Estimates, from a fitted model

For each compound: ML-estimated Debye temperature [K]; ML-estimated fusion temperature [kelvin]; ML-estimated highest zone-centre phonon frequency [cm^-1]; ML-estimated nanoindentation hardness [gigapascals]; ML-estimated total thermal conductivity [W/(m K)]
Tm-Ni-Au compound TmNi4Au, 322 1700 310 4.59 22.9
hexagonal tantalum vanadium silicide Ta2V0.41Si3.59 (P6_3/mmc), 511 2100 451 13.3 14.4
cubic scandium ruthenium antimonide ScRuSb (F-43m), 324 1800 260 5.8 13.5
Lu-Au-Sn compound LuAu6Sn6, 164 870 171 2.29 22.5
YGeNi2P, 398 1600 374 5.6 24.5
Mn2.15Ir5B1.9Si0.1, 298 1800 517 6.8 10.4
cesium iron phosphide CsFe2P2, 325 1500 415 4.79 4.31
YbSn6Mo6, 339 1700 286 5.2 3.89
trigonal praseodymium manganese zinc arsenide Pr4Mn1.6Zn0.4As5 (P-3m1), 253 1700 245 3.80 1.60
Ca2Ag6P5 (I4/mmm), 229 1200 339 2.95 18.2
magnesium sodium chloride MgNa4Cl6, 291 870 292 0.54 1.73
strontium calcium copper germanide SrCa5Cu6Ge6, 317 1200 245 4.91 24.7
SiSe0.5S1.5, 196 900 590 1.72 4.70
K8ZrAs4, 194 1100 252 1.20 0.85
Li2Ni3B, 392 1200 703 6.0 34.8
Er-Ru-Al compound Er6.65RuAl6.35, 295 1500 312 4.40 9.5
AlO2F, 689 1200 876 8.5 10.9
SrCrFeAs2, 252 1500 285 3.97 2.75
CaZnAsF, 349 1500 320 3.90 2.66
RbP2Pd2, 200 1100 418 3.28 17.0
Ba-Mg-Tl compound BaMg2Tl2, 177 950 189 1.46 15.4
Mn2.9Sn1.1, 285 1300 236 3.68 3.39
La-In-Pd compound LaIn12Pd4, 222 1000 187 3.62 21.9
CuYGeO (P4/nmm), 361 1500 447 5.0 13.3